According to ML-r2SCAN meta-GGA, C3Co89P8 amorphous alloy (remark: a learned potential made the glass) has a dens. of 8.53 g/cc.
At the ML-r2SCAN+rVV10 level, a-Ta0.79Ti0.12Ge0.09O2.395 (remark: a learned potential made the glass) shows a dens. of 6.87 g/cc.
According to ML-r2SCAN+rVV10, a-HfO2-SiO2-In2O3 (42.7 mol% SiO2 and 12.4 mol% In2O3, balance HfO2) (remark: a learned potential made the glass) has a dens. of 6.09 g/cc.
At the ML-r2SCAN+rVV10 level, amorphous Nb2O5/TiO2-doped TeO2 (15.6 mol% Nb2O5 and 8.1 mol% TiO2) (remark: a learned potential made the glass) shows a dens. of 5.17 g/cc.
At the ML-r2SCAN+rVV10 level, a-ZrO2-TiO2-SiO2-La2O3 (31.4 mol% TiO2, 25.9 mol% SiO2 and 8.1 mol% La2O3, balance ZrO2) (remark: a learned potential made the glass) shows a dens. of 4.47 g/cc.
According to ML-r2SCAN+rVV10, a-Ga33Ge23Sb17Te27 (remark: a learned potential made the glass) has a dens. of 5.54 g/cc.
According to ML-r2SCAN+rVV10, a-Y0.7Al0.3O1.5 (remark: a learned potential made the glass) has a dens. of 4.64 g/cc.
At the ML-r2SCAN+rVV10 level, amorphous Si75Ta17Mo8 oxide (remark: a learned potential made the glass) shows a dens. of 3.35 g/cc.
At the ML-r2SCAN+rVV10 level, a-Hf0.9Si0.1OxNy (N/(N+O) = 0.5) (remark: a learned potential made the glass) shows a dens. of 9.51 g/cc.
At the ML-r2SCAN+rVV10 level, a-HfO2-Al2O3-MgO (27.9 mol% MgO and 21.2 mol% Al2O3, balance HfO2) (remark: a learned potential made the glass) shows a dens. of 6.40 g/cc.
According to ML-r2SCAN+rVV10, amorphous Si67Cr20Zn13 oxide (remark: a learned potential made the glass) has a dens. of 2.86 g/cc.
At the ML-r2SCAN+rVV10 level, amorphous Ta47Si24Ge17Hf12 oxide (remark: a learned potential made the glass) shows a dens. of 5.81 g/cc.
At the ML-r2SCAN+rVV10 level, a-In2O3-SnO2-TiO2 (40.8 mol% In2O3 and 16.9 mol% TiO2, balance SnO2) (remark: a learned potential made the glass) shows a dens. of 6.49 g/cc.
At the ML-r2SCAN+rVV10 level, a-Si0.73Al0.27OxNy (N/(N+O) = 0.34) (remark: a learned potential made the glass) shows a dens. of 2.75 g/cc.
At the ML-r2SCAN+rVV10 level, amorphous Nb2O5/HfO2-doped TeO2 (13.6 mol% Nb2O5 and 10.2 mol% HfO2) (remark: a learned potential made the glass) shows a dens. of 5.56 g/cc.
At the ML-r2SCAN+rVV10 level, a-Y2O3-MgO-TiO2 (45.6 mol% MgO and 7.4 mol% TiO2, balance Y2O3) (remark: a learned potential made the glass) shows a dens. of 4.59 g/cc.
At the ML-r2SCAN+rVV10 level, a-HfO2-Y2O3-ZrO2 (31.6 mol% ZrO2 and 17 mol% Y2O3, balance HfO2) (remark: a learned potential made the glass) shows a dens. of 7.20 g/cc.
At the ML-r2SCAN+rVV10 level, a-Ta0.97Ge0.03O2.485 (remark: a learned potential made the glass) shows a dens. of 7.38 g/cc.
According to ML-r2SCAN+rVV10, a-Al0.59Ta0.41OxNy (N/(N+O) = 0.73) (remark: a learned potential made the glass) has a dens. of 6.46 g/cc.
At the ML-r2SCAN meta-GGA level, Co80Nb13W7 amorphous alloy (remark: a learned potential made the glass) shows a dens. of 9.91 g/cc.
According to ML-r2SCAN meta-GGA, B10Nb34Pd8Ta48 amorphous alloy (remark: a learned potential made the glass) has a dens. of 12.55 g/cc.
At the ML-r2SCAN+rVV10 level, amorphous Ge14As14Se72 (remark: a learned potential made the glass) shows a dens. of 4.23 g/cc.
At the ML-r2SCAN+rVV10 level, amorphous B65Si19Cr16 oxide (remark: a learned potential made the glass) shows a dens. of 2.40 g/cc.
According to ML-r2SCAN+rVV10, a-Si0.96Lu0.04O1.98 (remark: a learned potential made the glass) has a dens. of 2.42 g/cc.
At the ML-r2SCAN+rVV10 level, a-Sn0.77Zr0.19Ge0.04O2 (remark: a learned potential made the glass) shows a dens. of 6.26 g/cc.
According to ML-r2SCAN+rVV10, a-WO3-GeO2-ZnO (30 mol% GeO2 and 21 mol% ZnO, balance WO3) (remark: a learned potential made the glass) has a dens. of 5.18 g/cc.
At the ML-r2SCAN meta-GGA level, Al48Ca30Ni22 amorphous alloy (remark: a learned potential made the glass) shows a dens. of 2.94 g/cc.
According to ML-r2SCAN+rVV10, a-Y2O3-Al2O3-Nb2O5-La2O3 (27 mol% Al2O3, 21 mol% Nb2O5 and 8 mol% La2O3, balance Y2O3) (remark: a learned potential made the glass) has a dens. of 4.86 g/cc.
At the ML-r2SCAN+rVV10 level, a-Al0.47Si0.35Ca0.18OxNy (N/(N+O) = 0.5) (remark: a learned potential made the glass) shows a dens. of 2.98 g/cc.
At the ML-r2SCAN+rVV10 level, a-Ga2O3-GeO2 (47.3 mol% GeO2, balance Ga2O3) (remark: a learned potential made the glass) shows a dens. of 4.91 g/cc.
At the ML-r2SCAN+rVV10 level, a-Ta0.87Si0.09Nb0.04O2.455 (remark: a learned potential made the glass) shows a dens. of 6.86 g/cc.
At the ML-r2SCAN+rVV10 level, amorphous Nb44Sb15Se31Ga10 (remark: a learned potential made the glass) shows a dens. of 6.63 g/cc.